BiInBa3ClO5F in Pm
functional: ML-DFT (r2SCAN)
conduction-band effective mass: 0.71 m₀

SrFeC2O6 in Cc
functional: ML-r2SCAN+U
conduction-band effective mass: 8.2 m₀

ordered Hg0.25Cd0.5Zn0.25O in Pc, (010)-oriented surface
functional: ML-DFT (r2SCAN)
surface energy: 0.74 J/m^2

ML MoSSe (Se side down) supported on In(101)
functional: ML-r2SCAN+rVV10
unrelaxed work of adhesion: 0.44 J/m^2